Properties predicted by machine learning for real and hypothetical materials (not calculations)

Q: What does ML-r2SCAN+rVV10 give for ordered Te1.5Se0.5SC [Pna2_1, no. 33] (calculated at 300 K)?
A: The median heat-carrier lifetime is 10.0 ps.

Task: estimate the ML-DFT-r2SCAN result for Ge3SSe2 [P2_12_12_1, no. 19] (calculated at 300 K).
Answer: median heat-carrier lifetime 13.9 ps

Q: What does ML-r2SCAN+rVV10 give for Cs4HgP2 [R-3m, no. 166] (calculated at 300 K)?
A: The median heat-carrier lifetime is 10.5 ps.

Task: estimate the ML-DFT-r2SCAN result for ordered Ba0.5Ca0.5CO3 [P2_1/m, no. 11] (calculated at 300 K).
Answer: median heat-carrier lifetime 2.81 ps

Task: estimate the ML-DFT-r2SCAN result for AcCs2S4Y [P2, no. 3] (calculated at 300 K).
Answer: median heat-carrier lifetime 12.6 ps

Q: What does ML-DFT-r2SCAN give for BaO6SSn [C2, no. 5] (calculated at 300 K)?
A: The median heat-carrier lifetime is 6.4 ps.

Task: estimate the ML-r2SCAN+rVV10 result for P2Te3 [C2/m, no. 12] (calculated at 300 K).
Answer: median heat-carrier lifetime 6.9 ps

Task: estimate the ML-DFT-r2SCAN result for LaYSi2O7 [Pmm2] (at 300 K).
Answer: median heat-carrier lifetime 5.9 ps

Task: estimate the ML-r2SCAN+rVV10 result for AgAlBeTe3 [Cm, no. 8] (calculated at 300 K).
Answer: median heat-carrier lifetime 43 ps

Task: estimate the ML-DFT-r2SCAN result for Hf3O13Si2Y2 [Cmc2_1, no. 36] (calculated at 300 K).
Answer: median heat-carrier lifetime 8.3 ps

Task: estimate the ML-r2SCAN+U result for CaCo2F6 [C2/m] (at 300 K).
Answer: median heat-carrier lifetime 4.6 ps

Task: estimate the ML-DFT-r2SCAN result for BaCd2O3 [Cmc2_1, no. 36] (calculated at 300 K).
Answer: median heat-carrier lifetime 8.3 ps